Surrogate-model predictions for real and hypothetical materials (not first-principles results).

Calculations on TaRu5Si4 in P4/mmm with ML-r2SCAN meta-GGA yield a plasmonic quality factor −ε_1/ε_2 at 633 nm of 0.00.
Calculations on orthorhombic Co1 Nb3 in #65 with ML-r2SCAN meta-GGA yield a plasmonic quality factor −ε_1/ε_2 at 633 nm of 0.27.
Calculations on rhombohedral Cu1 Mg2 Pt1 in #160 with ML-r2SCAN+rVV10 yield a plasmonic quality factor −ε_1/ε_2 at 633 nm of 1.12.
With ML-r2SCAN meta-GGA, we obtain for rhombohedral Ca1 Ge4 In2 Pd1 in #166 a plasmonic quality factor −ε_1/ε_2 at 633 nm of 0.06.
Calculations on monoclinic Ag3 Ni1 Sr1 in #8 with ML-r2SCAN meta-GGA yield a plasmonic quality factor −ε_1/ε_2 at 633 nm of 0.44.
With ML-r2SCAN meta-GGA, we obtain for orthorhombic Hf1 Nb5 in #65 a plasmonic quality factor −ε_1/ε_2 at 633 nm of 0.46.
With ML-r2SCAN meta-GGA, we obtain for Ca3La2GaNiPt5 in Fmmm a plasmonic quality factor −ε_1/ε_2 at 633 nm of 0.15.
With ML-r2SCAN meta-GGA, we obtain for tetragonal In1 Zr1 in #141 a plasmonic quality factor −ε_1/ε_2 at 633 nm of 0.00.
With ML-r2SCAN meta-GGA, we obtain for monoclinic Ag3 Ge8 Hf3 Mg5 Ru2 in #8 a plasmonic quality factor −ε_1/ε_2 at 633 nm of 0.01.
With ML-r2SCAN meta-GGA, we obtain for monoclinic Cu2 Ge5 Li10 Zn3 in #12 a plasmonic quality factor −ε_1/ε_2 at 633 nm of 0.02.
Calculations on tetragonal Au1 Co1 Zr6 in #139 with ML-r2SCAN meta-GGA yield a plasmonic quality factor −ε_1/ε_2 at 633 nm of 0.28.
With ML-r2SCAN meta-GGA, we obtain for Pr3In5Zn3 in P-62m a plasmonic quality factor −ε_1/ε_2 at 633 nm of 0.07.
With ML-r2SCAN meta-GGA, we obtain for tetragonal Rh2 Sb1 Te1 in #139 a plasmonic quality factor −ε_1/ε_2 at 633 nm of 0.16.
Calculations on orthorhombic Cu1 Pd2 Pt6 Sb2 Te2 in #26 with ML-r2SCAN meta-GGA yield a plasmonic quality factor −ε_1/ε_2 at 633 nm of 0.22.
Calculations on Be3Si5Ni7Ir4 in P63/mcm with ML-r2SCAN meta-GGA yield a plasmonic quality factor −ε_1/ε_2 at 633 nm of 0.02.
Calculations on Mn8Ir2Ag in C2/m with ML-r2SCAN meta-GGA yield a plasmonic quality factor −ε_1/ε_2 at 633 nm of 0.01.
Calculations on SrMgRhIn3 in Pmma with ML-r2SCAN meta-GGA yield a plasmonic quality factor −ε_1/ε_2 at 633 nm of 0.12.
With ML-r2SCAN meta-GGA, we obtain for W2CrRh9 in P4/mmm a plasmonic quality factor −ε_1/ε_2 at 633 nm of 0.07.
With ML-r2SCAN meta-GGA, we obtain for monoclinic C6 Hf5 Ta1 in #15 a plasmonic quality factor −ε_1/ε_2 at 633 nm of 0.00.
With ML-r2SCAN meta-GGA, we obtain for orthorhombic Ba3 Pd1 Pt1 Zn9 in #71 a plasmonic quality factor −ε_1/ε_2 at 633 nm of 0.37.
Calculations on trigonal Ni31 Si12 in #150 with ML-r2SCAN meta-GGA yield a plasmonic quality factor −ε_1/ε_2 at 633 nm of 0.30.
Calculations on rhombohedral Al15 Ca7 Fe1 Nb1 Pt21 in #148 with ML-r2SCAN meta-GGA yield a plasmonic quality factor −ε_1/ε_2 at 633 nm of 0.37.
Calculations on trigonal Co1 Ir1 La6 in #163 with ML-r2SCAN meta-GGA yield a plasmonic quality factor −ε_1/ε_2 at 633 nm of 0.28.
With ML-r2SCAN+rVV10, we obtain for rhombohedral Cu1 Mg2 P1 Rb1 Sn1 in #160 a plasmonic quality factor −ε_1/ε_2 at 633 nm of 0.00.